Machine-learning estimates for real and hypothetical materials

With ML-r²SCANh, we obtain for Hf(CO$_3$)$_2$ (P2$_1$/m) a high-frequency dielectric constant of 2.95.
With ML-r²SCAN with HSE06's shift, we obtain for a-P$_{0.44}$La$_{0.36}$Si$_{0.2}$O$_{2.04}$ (remark: a learned potential made the glass; this method failed a lab check) a predicted Tauc gap energy E$_T$ of 6.74 eV.
Calculations on C$_{14}$H$_{16}$N$_6$O$_4$(10$\bar{1}$) (P2$_1$) with ML-r²SCAN+rVV10 yield a surface formation energy of 0.17 J m-2.
With ML-HSE06, on the structure from r²SCAN, we obtain for RbLiAl$_2$H$_6$O$_8$ (P6$_3$/mmc) an optical dielectric constant ε$_∞$ calculated with HSE06 of 2.38.
With ML-r²SCAN+rVV10, we obtain for a-Si$_{0.64}$Li$_{0.23}$Ge$_{0.13}$O$_{1.655}$ (remark: a learned potential made the glass) a formation energy E$_f$ of -2.72 eV per atom.
With ML-r²SCAN and r²SCAN+rVV10, we obtain for anti-Ruddlesden-Popper Ca$_4$P$_2$O a static dielectric constant κ of 26.2.
With ML-r²SCAN+rVV10, we obtain for amorphous Hf63Sc27Y10 oxide (remark: a learned potential made the glass) an E of 143 GPa.
Calculations on the (110) surface of Tl8La6Se11 (Cm) with ML-r²SCAN+rVV10 yield a surface formation energy of 0.52 J m-2.